# Estimates from a network trained on simulations (not simulated directly)

(Po,Sc)Ox-inserted amorphous SiO2/HfO2 (inserted cations: 75% Po, 25% Sc)
functional: ML-r2SCAN meta-GGA
remark: a learned potential made the glass; this method failed a lab check; the HfO2 is largely crystalline
change in threshold voltage: -0.777 V

amorphous SiO2/HfO2 with an oxide layer of 50% Li and 50% Rb
functional: ML-r2SCAN meta-GGA
remark: a learned potential made the glass; this method failed a lab check; the HfO2 is largely crystalline
change in threshold voltage: -1.609 V

amorphous SiO2/HfO2 with an oxide layer of 75% Dy and 25% Sr
functional: ML-r2SCAN meta-GGA
remark: a learned potential made the glass; this method failed a lab check; the HfO2 is largely crystalline
change in threshold voltage: -0.622 V

(Nb,In)Ox-inserted amorphous SiO2/HfO2 (inserted cations: 75% Nb, 25% In)
functional: ML-r2SCAN meta-GGA
remark: a learned potential made the glass; this method failed a lab check; the HfO2 is largely crystalline
change in threshold voltage: -0.177 V

amorphous SiO2/HfO2 stack with a layer of polonium oxide
functional: ML-r2SCAN meta-GGA
remark: a learned potential made the glass; this method failed a lab check; the HfO2 is largely crystalline
change in threshold voltage: -0.844 V

amorphous SiO2/HfO2 with an oxide layer of 75% Gd and 25% Y
functional: ML-r2SCAN meta-GGA
remark: a learned potential made the glass; this method failed a lab check; the HfO2 is largely crystalline
change in threshold voltage: -0.439 V

(La,Pb)Ox-inserted amorphous SiO2/HfO2 (inserted cations: 75% La, 25% Pb)
functional: ML-r2SCAN meta-GGA
remark: a learned potential made the glass; this method failed a lab check; the HfO2 is largely crystalline
change in threshold voltage: -0.739 V

amorphous SiO2/HfO2 with an oxide layer of 50% Be and 50% Nb
functional: ML-r2SCAN meta-GGA
remark: a learned potential made the glass; this method failed a lab check; the HfO2 is largely crystalline
change in threshold voltage: -0.029 V

amorphous SiO2/HfO2 with an oxide layer of 75% Mo and 25% Yb
functional: ML-r2SCAN meta-GGA
remark: a learned potential made the glass; this method failed a lab check; the HfO2 is largely crystalline
change in threshold voltage: -0.181 V

(Po,Th)Ox-inserted amorphous SiO2/HfO2 (inserted cations: 50% Po, 50% Th)
functional: ML-r2SCAN meta-GGA
remark: a learned potential made the glass; this method failed a lab check; the HfO2 is largely crystalline
change in threshold voltage: -0.785 V

amorphous SiO2/HfO2 with an oxide layer of 50% Al and 50% Sn
functional: ML-r2SCAN meta-GGA
remark: a learned potential made the glass; this method failed a lab check; the HfO2 is largely crystalline
change in threshold voltage: 0.047 V

(Ta,La)Ox-inserted amorphous SiO2/HfO2 (inserted cations: 75% Ta, 25% La)
functional: ML-r2SCAN meta-GGA
remark: a learned potential made the glass; this method failed a lab check; the HfO2 is largely crystalline
change in threshold voltage: -0.264 V

(Ca,Zr)Ox-inserted amorphous SiO2/HfO2 (inserted cations: 75% Ca, 25% Zr)
functional: ML-r2SCAN meta-GGA
remark: a learned potential made the glass; this method failed a lab check; the HfO2 is largely crystalline
change in threshold voltage: -0.691 V

(C,Ge)Ox-inserted amorphous SiO2/HfO2 (inserted cations: 50% C, 50% Ge)
functional: ML-r2SCAN meta-GGA
remark: a learned potential made the glass; this method failed a lab check; the HfO2 is largely crystalline
change in threshold voltage: -0.340 V

(Eu,Dy)Ox-inserted amorphous SiO2/HfO2 (inserted cations: 50% Eu, 50% Dy)
functional: ML-r2SCAN meta-GGA
remark: a learned potential made the glass; this method failed a lab check; the HfO2 is largely crystalline
change in threshold voltage: -0.417 V

amorphous SiO2/HfO2 with an oxide layer of 75% Sn and 25% Pa
functional: ML-r2SCAN meta-GGA
remark: a learned potential made the glass; this method failed a lab check; the HfO2 is largely crystalline
change in threshold voltage: -0.085 V

(Cs,Ta)Ox-inserted amorphous SiO2/HfO2 (inserted cations: 75% Cs, 25% Ta)
functional: ML-r2SCAN meta-GGA
remark: a learned potential made the glass; this method failed a lab check; the HfO2 is largely crystalline
change in threshold voltage: -1.679 V

(Ac,Sn)Ox-inserted amorphous SiO2/HfO2 (inserted cations: 50% Ac, 50% Sn)
functional: ML-r2SCAN meta-GGA
remark: a learned potential made the glass; this method failed a lab check; the HfO2 is largely crystalline
change in threshold voltage: -0.401 V

(Ce,V)Ox-inserted amorphous SiO2/HfO2 (inserted cations: 75% Ce, 25% V)
functional: ML-r2SCAN meta-GGA
remark: a learned potential made the glass; this method failed a lab check; the HfO2 is largely crystalline
change in threshold voltage: -0.469 V

(Sn,In)Ox-inserted amorphous SiO2/HfO2 (inserted cations: 75% Sn, 25% In)
functional: ML-r2SCAN meta-GGA
remark: a learned potential made the glass; this method failed a lab check; the HfO2 is largely crystalline
change in threshold voltage: -0.043 V

(U,Ti)Ox-inserted amorphous SiO2/HfO2 (inserted cations: 75% U, 25% Ti)
functional: ML-r2SCAN meta-GGA
remark: a learned potential made the glass; this method failed a lab check; the HfO2 is largely crystalline
change in threshold voltage: -0.231 V

amorphous SiO2/HfO2 with an oxide layer of 75% Sr and 25% La
functional: ML-r2SCAN meta-GGA
remark: a learned potential made the glass; this method failed a lab check; the HfO2 is largely crystalline
change in threshold voltage: -1.059 V

(P,V)Ox-inserted amorphous SiO2/HfO2 (inserted cations: 75% P, 25% V)
functional: ML-r2SCAN meta-GGA
remark: a learned potential made the glass; this method failed a lab check; the HfO2 is largely crystalline
change in threshold voltage: -0.457 V

amorphous SiO2/HfO2 with an oxide layer of 75% Yb and 25% Mg
functional: ML-r2SCAN meta-GGA
remark: a learned potential made the glass; this method failed a lab check; the HfO2 is largely crystalline
change in threshold voltage: -0.289 V

amorphous SiO2/HfO2 with an oxide layer of 75% Sn and 25% Mg
functional: ML-r2SCAN meta-GGA
remark: a learned potential made the glass; this method failed a lab check; the HfO2 is largely crystalline
change in threshold voltage: -0.097 V

(Sn,Cs)Ox-inserted amorphous SiO2/HfO2 (inserted cations: 50% Sn, 50% Cs)
functional: ML-r2SCAN meta-GGA
remark: a learned potential made the glass; this method failed a lab check; the HfO2 is largely crystalline
change in threshold voltage: -1.121 V

(Ce,In)Ox-inserted amorphous SiO2/HfO2 (inserted cations: 75% Ce, 25% In)
functional: ML-r2SCAN meta-GGA
remark: a learned potential made the glass; this method failed a lab check; the HfO2 is largely crystalline
change in threshold voltage: -0.422 V

(Lu,Po)Ox-inserted amorphous SiO2/HfO2 (inserted cations: 75% Lu, 25% Po)
functional: ML-r2SCAN meta-GGA
remark: a learned potential made the glass; this method failed a lab check; the HfO2 is largely crystalline
change in threshold voltage: -0.614 V

(Li,Ca)Ox-inserted amorphous SiO2/HfO2 (inserted cations: 75% Li, 25% Ca)
functional: ML-r2SCAN meta-GGA
remark: a learned potential made the glass; this method failed a lab check; the HfO2 is largely crystalline
change in threshold voltage: -0.852 V

amorphous SiO2/HfO2 with an oxide layer of 75% V and 25% W
functional: ML-r2SCAN meta-GGA
remark: a learned potential made the glass; this method failed a lab check; the HfO2 is largely crystalline
change in threshold voltage: -0.221 V

amorphous SiO2/HfO2 with an oxide layer of 75% Ba and 25% Sc
functional: ML-r2SCAN meta-GGA
remark: a learned potential made the glass; this method failed a lab check; the HfO2 is largely crystalline
change in threshold voltage: -1.135 V

amorphous SiO2/HfO2 stack with a layer of thulium oxide
functional: ML-r2SCAN meta-GGA
remark: a learned potential made the glass; this method failed a lab check; the HfO2 is largely crystalline
change in threshold voltage: -0.244 V